Surrogate-model predictions

[ML-predicted r2SCAN+rVV10] IrO2 (101) on a Ca4P2O (001) substrate (remark: this method failed a lab check: work of separation): work of separation = 1.7 J/m^2
[ML-predicted r2SCAN+rVV10] Pa-3 PdSb2(111) on P4/mmm CoPt(101): work of separation = 2.48 J/m^2